Machine-learning estimates, not calculations

Within surrogate HSE06, Mo on In's site next to Ti on In's site in bixbyite In2O3 (remark: shallow levels aren't counted) is found to have a transition level above valence band (+4/+3) of 1.4 eV.

Substitutional F on the Ge site next to substitutional Sb on the Ge site in zinc-blende SiGe (F-43m) (an ordered alloy) was studied in ML-estimated HSE06 (remark: shallow levels aren't counted), where its transition level for +2/0 relative to the VBM equals 0.5 eV.

Within ML-estimated HSE06, a complex of H replacing a C atom and a F_i interstitial in diamond (C) (remark: shallow levels aren't counted) is found to have a transition level above valence band (-1/-2) of 1.16 eV.

The K_C-Sc_Si complex in 4H-SiC was studied in ML-predicted HSE06 (remark: shallow levels aren't counted), where its position of the 0/-1 level above the VBM equals 1.8 eV.

B on Zr's site next to Ta on Zr's site in monoclinic ZrO2 (P21/c) was studied in ML-predicted HSE06 (remark: shallow levels aren't counted), where its thermodynamic +1/0 level above the valence band equals 0.82 eV.

One Na atom in place of a host Ce atom and Sc on the Ce sublattice on neighbouring sites in fluorite CeO2 was studied in ML-HSE06 (remark: shallow levels aren't counted), where its 0/-1 thermodynamic level (from VBM) equals 1.03 eV.

The nearest-neighbour pair of Cl at an interstitial site and substitutional C on the N site in wurtzite GaN was studied in ML-estimated HSE06 (remark: shallow levels aren't counted), where its ε(+4/+2) − E_V equals 0.03 eV.

S on N's site next to interstitial Li in w-AlN was studied in ML-HSE06 (remark: shallow levels aren't counted), where its ε(+2/+1) above the valence band maximum equals 4.53 eV.

Within surrogate HSE06, a complex of a missing Hf atom and an O atom at an interstitial site in Hf0.5Zr0.5O2 in hafnia's polar orthorhombic form, with Hf and Zr in alternate (001) planes (remark: shallow levels aren't counted) is found to have a -1/-2 level, VBM-referenced of 1.83 eV.

Within ML-predicted HSE06, Cl on O's site next to Li on Sn's site in rutile SnO2 (remark: shallow levels aren't counted) is found to have a ε(-1/-2) above the valence band maximum of 1.69 eV.

Ag occupying one Ge site as a nearest neighbour of the Sb_Ge substitutional defect in germanium was studied in estimated HSE06 (remark: shallow levels aren't counted), where its transition level above valence band (0/-1) equals 0.3 eV.

Within ML-estimated HSE06, Ag at a site normally held by Si as a nearest neighbour of one Mn atom in an interstitial position in diamond cubic Si (remark: shallow levels aren't counted) is found to have a thermodynamic charge transition level (+1/0) from the valence band of 0.33 eV.

Within estimated HSE06, the H_i-N_i complex in bromellite (BeO) (remark: shallow levels aren't counted) is found to have a ε(+1/0) referenced to the valence band edge of 1.92 eV.

Within ML-estimated HSE06, Nb on the Mo site beside F in place of one S atom in bulk 2H-MoS2 (remark: shallow levels aren't counted) is found to have a thermodynamic 0/-1 level above the valence band of 1.08 eV.

In on Al's site next to Re on Al's site in corundum (Al2O3) was studied in ML-HSE06 (remark: shallow levels aren't counted), where its thermodynamic +4/+3 level above the valence band equals 0.76 eV.

Within ML-predicted HSE06, the first-neighbour pair formed by Ta occupying one Zn site and one Al atom in place of a host Zn atom in sphalerite ZnSe (remark: shallow levels aren't counted) is found to have a transition level above valence band (+2/+1) of 1.88 eV.

A Be atom at an interstitial site beside an Al_Ga substitution in zinc-blende GaAs was studied in ML-estimated HSE06 (remark: shallow levels aren't counted), where its ε(+2/0) − E_V equals 0.98 eV.

The 1NN complex of Na at a site normally held by Si with interstitial Fe in beta-Si3N4 (P63/m) was studied in ML-HSE06 (remark: shallow levels aren't counted), where its +2/+1 ionization level above the VBM equals 0.73 eV.

Within ML-HSE06, the Li_Ga-Cr_i pair in InGaZnO4 (P2/m) (an ordered alloy) (remark: shallow levels aren't counted) is found to have a transition level above valence band (+1/0) of 2.2 eV.

Within ML-HSE06, Hf substituting for Si and S on the O sublattice side by side in α-quartz SiO2 (remark: shallow levels aren't counted) is found to have a ε(0/-2) above the valence band maximum of 7.26 eV.

Within ML-estimated HSE06, a complex of substitutional gallium on the antimony sublattice and a copper interstitial in zinc-blende GaSb (remark: shallow levels aren't counted) is found to have a transition level above valence band (0/-1) of 0.05 eV.

Within ML-HSE06, interstitial copper beside tantalum substituting for hafnium in HfSiO4 (I41/amd) (remark: shallow levels aren't counted) is found to have a (-2/-3) level measured from the valence band maximum of 6.55 eV.

Within ML-HSE06, a complex of Ba at a Hf site and an extra, interstitial O atom in m-HfO2 (remark: shallow levels aren't counted) is found to have a transition level above valence band (+1/0) of 0.84 eV.

Within surrogate HSE06, substitutional indium on the tungsten sublattice next to a tantalum atom occupying a tungsten site in 2H-WS2 (P63/mmc) (remark: shallow levels aren't counted) is found to have a E(-2/-3) − E_VBM of 0.97 eV.